Estimates, from a fitted model

# ML-estimated thermal conductivity κ [W/(cm K)]; ML-estimated energy of formation [eV/atom]; ML-estimated Debye temperature [K]; ML-estimated elastic modulus E [GPa]; ML-estimated bulk modulus [gigapascals]
Nb0.03Yb0.97VO4 0.0405, -3.1, 426, 153, 143
Rb2SrF4 0.0159, -3.5, 257, 41.5, 34.9
Ga2Cu0.92Ag0.08S3.5 0.0286, -0.8, 324, 82, 69
GeAs7Pd3 0.087, -0.28, 287, 118, 110
Zr1.12Ir0.9702Fe0.0098Sb0.9 0.082, -1.0, 287, 183, 158
Ce0.5Dy0.5Pd3S4 0.0204, -1.0, 265, 87, 107
CuCo0.4Sn1.6S4 0.0107, -0.52, 288, 75, 67
Sr3ZrSb5 0.0397, -1.0, 220, 63, 45.9
Zr3Ni3Tb4 0.0391, -0.32, 210, 62, 72
Mn3Ge2Te6 0.0160, -0.34, 156, 36.4, 28.3
potassium tetrafluoroiodate(III) (KIF4) (space group No. 140) 0.0081, -2.0, 181, 22.5, 18.5
Li8ZrAs4 (space group No. 227) 0.0226, -0.9, 379, 74, 39.4
CoTa2S4 0.0325, -1.1, 309, 138, 105
Li3AgTe2 0.0128, -0.9, 214, 41.1, 32.2
Rb3Bi2I6F3 0.00309, -1.5, 123, 20.4, 16.7
AgSc(SO4)2 0.0167, -2.0, 375, 69, 54